Approximate values from a learned model for real and hypothetical materials

crystal  symmetry  system  method  solution energy referenced to the solute's elemental chemical potential [eV]
Ta  P63/mmc  dilute Er solute  ML-r²SCAN  1.47
hexagonal titanium  P63/mmc  single tantalum impurity atom  ML-r²SCAN  0.33